Output of a DFT surrogate (not first-principles results):

[ML-HSE06+SOC] Al0.875In0.125N/Al0.8125In0.1875N heterojunction (substrate: AlN(0001)) (remark: this method failed a lab check): VBO (first layer − the second layer) = -0.2 eV
[ML-r²SCAN] Y13Mg2Al3Ni3 (space group I4/mmm): electrical resistivity at 300 K = 195 μΩ·cm
[ML-r²SCAN] Cr (space group Im-3m), dilute Al solute: solution energy relative to the elemental solute = -0.4 eV
[ML-DD-r²SCANH with spin-orbit coupling] NaNiPaSe3 (space group Cmcm): predicted electronic band gap = 1.2 eV
[an ML model of a dielectric-dependent hybrid+SOC] β-Al0.25In0.25Ga1.5O3/β-Ga0.5Al1.5O3 heterojunction (substrate: β-Ga2O3(001)) (remark: this method failed a lab check): VBO (first layer − the second layer) = 0.3 eV
[ML-r²SCAN+rVV10] C10H22ZnGa2 (space group C2/c): conduction-band effective mass = 1.2 m0
[ML-r²SCAN] FeHf3Si3Te2 (space group P6_3/mmc, No. 194): bulk modulus B_0 = 58 GPa
[ML-r²SCAN] ScCu on Si(110): specific interface energy γ_i = -0.6 J/m2